Estimates from a network trained on simulations for known or invented materials:

YZnO2F (R3m), O vacancy by ML-DD-RSH-CAM (remark: further charges may be stable) => (0/+) charge transition level above the VBM 4.62 eV
Ga7AlP8 (F-43m), selenium-on-phosphorus substitution by ML-hybrid DFT (HSE06) (remark: further charges may be stable) => (0/+) charge transition level above the VBM 2.23 eV
AgInSe2 (I-42d), interstitial H by ML-DD-RSH-CAM (remark: further charges may be stable) => (0/+) charge transition level above the VBM 1.29 eV
CdAlSbTe (R3m), In on Al's site by ML-DD-RSH-CAM (remark: further charges may be stable) => (0/+) charge transition level above the VBM 0.01 eV
CsTcO4 (cesium pertechnetate) (I4_1/a), fluorine-on-oxygen substitution by ML-hybrid DFT (HSE06) (remark: further charges may be stable) => (0/+) charge transition level above the VBM 2.98 eV
Zn5SeS4 (I-4m2), sulfur interstitial by ML-r²SCAN with HSE06 band edges (remark: further charges may be stable) => (0/+) charge transition level above the VBM 0.53 eV
K3AgHgSb2 (Pc), antimony-site vacancy by ML-DD-RSH-CAM (remark: further charges may be stable) => (0/+) charge transition level above the VBM 1.31 eV
NH4B3O5 (C2/c), hydrogen antisite on the nitrogen site by ML-DD-RSH-CAM (remark: further charges may be stable) => (0/+) charge transition level above the VBM 6.09 eV